Estimated by a model fitted to DFT

ML-predicted r2SCAN+rVV10 gives P63/mmc Ti3Al(0001) on Fm-3m BaTe(100) (remark: this method failed a lab check: work of separation) a work per unit area to separate the interface into two free surfaces of 1.3 J/m².
ML-predicted r2SCAN+rVV10 predicts that C2/m CoGe(100) grown on I4/mmm Li2CN2(101) (remark: this method failed a lab check: work of separation) has a work per unit area to separate the interface into two free surfaces of 0.7 J/m².
ML-predicted r2SCAN+rVV10 gives I41md NbAs(001) grown on P42/mnm Bi2MgO6(100) (remark: this method failed a lab check: work of separation) a work per unit area to separate the interface into two free surfaces of 5.4 J/m².
ML-predicted r2SCAN+rVV10 gives I4/mmm VNi3(112) grown on Cmcm ZrSi(111) a work per unit area to separate the interface into two free surfaces of 3.8 J/m².
ML-predicted r2SCAN+rVV10 predicts that Ce(001) in contact with TaB(111) (remark: this method has passed no lab check, and failed one on pairs that react) has a reversible work per unit area to separate the interface into two free surfaces of 3.4 J/m².
ML-predicted r2SCAN+rVV10 predicts that Imm2 Cu2SnTe3(101) on P63/mmc Dy(0001) has a work per unit area to separate the interface into two free surfaces of 2.1 J/m².
ML-predicted r2SCAN+rVV10 predicts that I-4 Ti3Ge(110) grown on Pm-3m TmAu(111) has a work per unit area to separate the interface into two free surfaces of 2.5 J/m².
ML-predicted r2SCAN+rVV10 predicts that Fm-3m LaS(100) on Pnnm RuSb2(010) (remark: this method failed a lab check: work of separation) has a work per unit area to separate the interface into two free surfaces of 1.5 J/m².
ML-predicted r2SCAN+rVV10 gives Rh(001) in contact with AlF3(01−12) (remark: this method failed a lab check: a work of adhesion's change between two substrates) a reversible work per unit area to separate the interface into two free surfaces of 0.4 J/m².
ML-predicted r2SCAN+rVV10 gives P4/mcc TaTe4(100) grown on Pm-3m TaIr3(111) a work per unit area to separate the interface into two free surfaces of 1.8 J/m².
ML-predicted r2SCAN+rVV10 gives R-3 Mo3Te4(01-12) grown on Pbcn V2C(110) a work per unit area to separate the interface into two free surfaces of 3 J/m².
ML-predicted r2SCAN+rVV10 predicts that Fm-3m Ag(100) on P-421m BaTe3(100) (remark: this method failed a lab check: work of separation) has a work per unit area to separate the interface into two free surfaces of 1.1 J/m².